crystal & space group & case & functional & remark & result \\
\hline
PAu$_{4}$Ga$_{2}$ & No. 65 & - & ML-r2SCAN meta-GGA & - & maximum plasma frequency 6.16 eV \\
FeRh$_{3}$Sr$_{3}$ & No. 63 & - & ML-r2SCAN meta-GGA & - & estimated band-gap energy (incl. SOC) 0.01 eV \\
In3Ir5S12 & Cc & - & ML-r2SCAN+rVV10 & - & F$_{vib}$(600 K) -107 meV atom⁻¹ \\
ClF·HF & No. 11 & - & ML-r2SCAN meta-GGA & - & energy spacing of the two uppermost valence bands 0.013 eV \\
BaAl2ZnFe2F16 & P3m1 & - & ML-r2SCAN+U shifted to the HSE06 gap & - & 589 nm refractive index 1.48 \\
Pd$_{2}$La$_{6}$O & No. 14 & - & ML-r2SCAN meta-GGA & - & product of resistivity and mean free path 33.5 ×10⁻¹⁶ Ω m² \\
Sr$_{2}$ZrScSb$_{2}$ & No. 107 & - & ML-r2SCAN meta-GGA & - & unscreened intraband plasma energy 2.26 eV \\
K3AlV3Mo2F18 & Imma & - & ML-r2SCAN+U+rVV10 & - & logarithmic derivative of the magnetic moment with respect to volume 0.04 \\
Y4Lu3BiO12 & R3c & at 300 K & ML-r2SCAN meta-GGA & - & frequency at 90% cumulative lattice thermal conductivity 147 1/cm \\
Al$_{5}$Pt$_{2}$La & No. 71 & - & ML-r2SCAN meta-GGA & - & T$_{D}$ 358 K \\
Bi$_{2}$RhCoTi$_{2}$ & No. 6 & - & ML-r2SCAN meta-GGA & - & energy separation to the next conduction band 0.01 eV \\
Li$_{2}$Ca$_{2}$NH$_{3}$ & No. 14 & - & ML-r2SCAN+SOC & - & linear spin-splitting coefficient of the conduction band 0.0000 eV Å \\
HfOSi & P3212 & - & ML-r2SCAN meta-GGA & - & C$_{abs}$/V of a small sphere in water (400–700 nm) 12.6 μm²/μm³ \\
Y$_{2}$Te$_{3}$ & No. 1 & - & ML-r2SCAN shifted to the HSE06 gap+SOC & - & birefringence (λ = 589 nm) 0.175 \\
La18MgGa3Co6Pd8 & P63/mmc & - & ML-r2SCAN meta-GGA & - & unscreened intraband plasma energy 1.65 eV \\
Au4Ga12Al & C2/m & - & ML-r2SCAN meta-GGA & probably metallic, and in good metals electrons carry most of the heat & minimal lattice thermal conductivity (k$_{min}$) 0.526 W/mK \\